Neural-network predictions for possibly hypothetical materials:

ML-HSE06 run on double perovskite RuGdSr2O6 finished: optical permittivity ε_opt = 4.84
ML-r²SCAN run on amorphous aluminum yttrium silicon oxide (Al0.46Y0.46Si0.08O1.54) (remark: a learned potential made the glass) finished: static relative permittivity εr = 12.6
ML-r2SCAN with HSE06's shift run on amorphous 70.2TiO2·23.4HfO2·6.4Ta2O5 (remark: a learned potential made the glass; this method failed a lab check) finished: estimated band gap energy by the Tauc method = 4.13 eV
ML-HSE06 with spin–orbit coupling run on AlAsSb (Sb fraction 0.5625)/InAsP (P fraction 0.8125) interface grown on InP(001) (remark: this method failed a lab check) finished: VBO (first layer relative to the second layer) = 0.39 eV
ML-r²SCAN run on Ni host with Ru solute at T = 650 K finished: grain boundary segregation free energy = -0.23 eV
ML-r²SCAN run on Cu2Ga3V40C20 (C2/m, no. 12) finished: formation energy from the elements = -0.50 eV/atom
ML-r²SCAN run on Mo (Im-3m), dilute Co solute finished: impurity solution energy relative to its pure element = 0.89 eV
ML-r²SCAN run on Mg12Pr (I4/mmm, no. 139), (Pr_Mg + Mg_Pr) defect complex, charge: 0 finished: close anti-site pair energy = 1.40 eV
ML-r2SCAN+rVV10 run on Bi2AgK5 (R-3m, no. 166) finished: static dielectric constant ε0 = 12.4
ML-r²SCAN run on ErSi/InAlP2(001) Schottky junction finished: specific interface energy γi = -0.47 J/m2
ML-r2SCAN+rVV10 with HSE06 band edges run on Ir(110)/BiOCl monolayer junction (remark: this method failed a lab check) finished: n-type Schottky barrier = -0.23 eV
ML-r2SCAN+rVV10 with HSE06 band edges run on Ir(111) on HfSiO4(100) (zircon structure) finished: n-type Schottky barrier = 3.27 eV
ML-r2SCAN+rVV10 run on a-Fe-N (33 at.% N, balance Fe, 3.126 g/cc) (remark: a learned potential made the glass) finished: E-modulus = 326 GPa
ML-r2SCAN+U run on YAlB2O6 (P63/m, no. 176) (remark: without LO-TO splitting) finished: highest Γ-point phonon frequency = 1316 1/cm
ML-r2SCAN+rVV10 run on a-ScZrAlON (22.9 at.% Sc, 12.1 at.% Zr, 6.7 at.% Al, 37.9 at.% O and 20.4 at.% N) (remark: a learned potential made the glass) finished: ρ = 4.32 g cm⁻³
ML-r²SCAN run on Nb3Ir/InAlP2(001) Schottky junction finished: specific interface energy γi = 0.45 J/m2
ML-r2SCAN+rVV10 run on (210) fcc Sn surface finished: workfunction = 4.22 eV
an ML model of a learned potential run on amorphous As14Ge18Sb11Te53Se4 finished: ρ = 5.39 g cm⁻³
ML-r2SCAN with hybrid band edges run on Ga0.6Ti0.4O1.46N0.16/GaN interface (remark: a learned potential made the glass; this method failed a lab check) finished: electron tunneling barrier = 1.03 eV
ML-RPBE run on (311) V2ZnTe4 surface (Fd-3m, no. 227) finished: hydrogen adsorption energy calculated with the RPBE functional = 0.28 eV
ML-r²SCAN run on Fe5Al10La3 (I-4m2, no. 119) finished: modulus of elasticity in shear = 56 GPa
ML-r2SCAN+rVV10 run on a-AlON (47 at.% Al, 18 at.% O and 35 at.% N) (remark: a learned potential made the glass) finished: E-modulus = 214 GPa
ML-r2SCAN with HSE06's shift run on a-HfZrSiON (15.3 at.% Hf, 12.2 at.% Zr, 7.3 at.% Si, 56 at.% O and 9.1 at.% N) (remark: a learned potential made the glass; this method failed a lab check) finished: estimated band gap energy by the Tauc method = 4.19 eV
ML-r2SCAN with HSE06 band edges run on ScPd2Ga/Si(100) Schottky junction, with In segregation (remark: this method failed a lab check) finished: n-type Schottky barrier = 0.39 eV
ML-r2SCAN+rVV10 run on amorphous Ti31Te59S10 (remark: a learned potential made the glass) finished: ρ = 5.04 g cm⁻³
ML-r2SCAN+rVV10 with HSE06 band edges run on rhombohedral MoS2(0001) with a PtAs2(100) overlayer finished: VBO (film relative to the substrate) = 0.14 eV
ML-r²SCAN run on amorphous Ge45Ga30Se25 (remark: a learned potential made the glass) finished: static relative permittivity εr = 18.0
ML-r2SCAN+D3 run on amorphous Ge28Sb29Se31Te12 (remark: a learned potential made the glass) finished: estimated electronic band gap ignoring tail states = 1.11 eV
ML-HSE06 run on a-SiTaON (28.7 at.% Si, 5.1 at.% Ta, 58.2 at.% O and 7.9 at.% N) (remark: a learned potential made the glass) finished: estimated gap with tail states = 3.92 eV
ML-r2SCAN+D4 run on ScAlTiO5 (C2/c) finished: bulk modulus K = 179 GPa
ML-r²SCAN run on Zr4O9 (P1, no. 1) finished: estimated VBM–CBM gap = 3.64 eV
ML-r²SCAN run on NpAcO5 (Immm, no. 71) finished: hole eff. mass = 1.86 m0